Estimated by a model fitted to DFT

* Ga(010) bonded to rock salt-type VC(110): estimated r2SCAN+rVV10 (remark: this method has passed no lab check, and failed one on pairs that react) work of separation W_sep 2.97 J/m^2
* trigonal SiO2(10-10) covered by cubic YMg(110): estimated r2SCAN+rVV10 (remark: this method failed a lab check: work of separation) work of separation W_sep 3.43 J/m^2
* cubic SrS(100) covered by cubic SrZrO3(110): estimated r2SCAN+rVV10 work of separation W_sep 0.68 J/m^2
* trigonal BaSb2O6(11-20) covered by rhombohedral RbTmS2(10-14): estimated r2SCAN+rVV10 work of separation W_sep 0.87 J/m^2
* half-Heusler ZrCoBi(110) covered by tetragonal K2MgH4(001): estimated r2SCAN+rVV10 work of separation W_sep 0.45 J/m^2
* hexagonal WSe2(0001) covered by body-centered tetragonal In(001): estimated r2SCAN+rVV10 (remark: this method failed a lab check: work of separation) work of separation W_sep 0.38 J/m^2
* rhombohedral LiCoO2(10-14) covered by cubic MgAg(100): estimated r2SCAN+rVV10 (remark: this method failed a lab check: work of separation) work of separation W_sep 1.99 J/m^2
* I4/mcm Ta2Ni(110) on R-3m MgCN2(01-12): estimated r2SCAN+rVV10 (remark: this method failed a lab check: work of separation) work of separation W_sep 1.81 J/m^2
* cubic Nb3Sn(110) covered by tetragonal Hf3Te2(001): estimated r2SCAN+rVV10 work of separation W_sep 1.64 J/m^2
* cubic Xe(111) covered by cubic ZrB12(111): estimated r2SCAN+rVV10 (remark: this method failed a lab check: work of separation) work of separation W_sep 0.28 J/m^2
* orthorhombic Y4C5(100) covered by hexagonal Nb2GaC(0001): estimated r2SCAN+rVV10 work of separation W_sep 2.35 J/m^2
* tetragonal PtS(101) covered by orthorhombic YGe(111): estimated r2SCAN+rVV10 (remark: this method failed a lab check: work of separation) work of separation W_sep 2.07 J/m^2
* Fm-3m Co2MnSi(110) on C2/c V2Se9(110): estimated r2SCAN+rVV10 (remark: this method failed a lab check: work of separation) work of separation W_sep 1.84 J/m^2
* fcc Ag(111) covered by α-V2C(110): estimated r2SCAN+rVV10 work of separation W_sep 2.9 J/m^2
* P-3m1 Cs2PtC2(11-20) on Pnma SrGd2O4(001): estimated r2SCAN+rVV10 work of separation W_sep 1.11 J/m^2
* pyrite-type PdAs2(111) covered by fcc Al(110): estimated r2SCAN+rVV10 work of separation W_sep 2.18 J/m^2